# Learned estimates of DFT results for possibly hypothetical materials (not simulated directly)

| formula | symmetry | functional | electron mass m* in the basal (ab) plane [mₑ] |
|---|---|---|---|
| Sr5Au2O8 | I4/mmm | ML-r2SCAN meta-GGA | 0.46 |
| stannous tungstate | P$\bar{3}$m1 | ML-r2SCAN meta-GGA | 1.65 |
| Sr$_4$MgRe$_2$O$_{12}$ | R3m | ML-r2SCAN meta-GGA | 1.74 |
| CoCr$_2$TiO$_6$ | R3 | ML-r2SCAN+U | 6.5 |
| La$_3$PdIn$_5$O$_{14}$ | P321 | ML-r2SCAN meta-GGA | 9.5 |
| Ca$_2$Al$_2$Te$_2$Se$_3$ | P$\bar{3}$m1 | ML-r2SCAN+rVV10 | 0.32 |
| AgZn$_2$GaS$_4$ | I$\bar{4}$2m | ML-r2SCAN meta-GGA | 0.195 |
| CsAg$_2$CoO$_2$ | I4/mmm | ML-r2SCAN meta-GGA | 0.69 |
| Li$_3$PdCl$_5$ | P31m | ML-r2SCAN+rVV10 | 5.2 |
| As$_6$NpO$_{12}$ | R$\bar{3}$ | ML-r2SCAN meta-GGA | 19.6 |
| FrRuBr$_6$ | R$\bar{3}$m | ML-r2SCAN+rVV10 | 2.61 |
| Np$_2$O$_2$S | P$\bar{3}$m1 | ML-r2SCAN meta-GGA | 1.84 |
| NiMn$_2$O$_8$ | P$\bar{3}$ | ML-r2SCAN+U | 2.30 |
| LaHgIO₆ | P312 | ML-r2SCAN meta-GGA | 0.49 |
| CuAu$_2$F$_8$ | P4/mcc | ML-r2SCAN meta-GGA | 5.8 |
| K$_2$CuBr$_7$ | I4/mmm | ML-r2SCAN+rVV10 | 0.163 |
| Na$_2$Ta$_2$Se$_3$O | P3m1 | ML-r2SCAN meta-GGA | 0.67 |
| B$_3$YO$_6$ | R$\bar{3}$ | ML-r2SCAN meta-GGA | 1.00 |
| Ca$_2$OTe | P4/nmm | ML-r2SCAN+rVV10 | 0.35 |
| BaPb$_3$Cl$_4$F$_4$ | P4mm | ML-r2SCAN meta-GGA | 0.41 |
| Ga2AsS4 | P4/nnc | ML-r2SCAN meta-GGA | 1.65 |
| Na$_2$BaBe$_2$H$_8$ | R$\bar{3}$m | ML-r2SCAN meta-GGA | 0.78 |
| Tl$_2$LiAsBr$_6$ | R3 | ML-r2SCAN+rVV10 | 0.91 |
| MgIn2Se2S2 | R-3m | ML-r2SCAN+rVV10 | 0.185 |